None of the values below was calculated or measured; each is a machine-learned estimate of what the named method would yield. Some random noise has been added.

Method: ML-HSE; property: E_bind for neutral pair from neutral constituents (positive means attraction); structure: the arsenic-carbon pair (As(Te)–C(Te)) in CdTe; value: -0.1 eV.
With the ML-HSE functional, the pairing energy (energy cost of separating the pair) for neutral pair from neutral constituents for the Na-Pd pair (Na_i–Pd_i) in zinc-blende ZnSe works out to 0.9 eV.
The binding energy E_b (positive means attraction) for neutral pair from neutral constituents obtained with ML-HSE for Ti on Be's site next to interstitial O in wurtzite BeO (P63mc) is 5.09 eV.
The ML-HSE value of the E_bind (positive if bound) for neutral pair from neutral constituents for the Li(B)-H(i) complex in h-BN (P63/mmc, #194) is 5.71 eV.
The table lists the ML-HSE binding energy (positive if they attract) (between neutral defects) for a Sn–Mn defect pair (Sn_Al–Mn_i) in 2H-AlN as 0.5 eV.
Within the ML-HSE approximation, the binding energy E$_b$ (neutral pair from neutral constituents, isolated defects minus complex) for interstitial iron adjacent to tungsten on the aluminum site ($\mathrm{Fe_{i}}$–$\mathrm{W_{Al}}$) in zinc blende aluminum arsenide (F-43m) takes the value 2.0 eV.
If ML-HSE is used for a complex of a molybdenum interstitial and a scandium vacancy in C-type scandium oxide, the resulting binding energy of the complex (energy released on pairing) for neutral defects is 9.8 eV.
The ML-HSE Eb (energy cost of separating the pair) for neutral defects for F at the O position complexed with Fe at the In position in cubic In2O3 is about 0.2 eV.
For reference, the ML-HSE binding energy (positive if they attract) (between neutral defects) for zirconium in an interstitial position complexed with an oxygen interstitial in hexagonal La₂O₃ is 4.2 eV.
Within ML-HSE, the binding energy (positive if they attract) (between neutral defects) for interstitial F next to interstitial H in rhombohedral LaAlO3 (R-3c) comes to about 4.36 eV.
